La2Pt4Sb3P in P-4m2 was studied in ML-DFT-r2SCAN, where its bare plasma frequency ωpl equals 3.69 eV.
KNa5Ba3O6 in P21/m was studied in ML-r2SCAN+rVV10, where its hole mass equals 3.7 mₑ.
Within ML-DFT-r2SCAN, La2Hf2O5Se2 in I4/mmm (T/K = 300) is found to have a κ_lat without phonon-isotope scattering of 7.7 W/m-K.
Hf8P14PbSe45 in P-31c was studied in ML-r2SCAN+rVV10, where its hole mass equals 3.04 mₑ.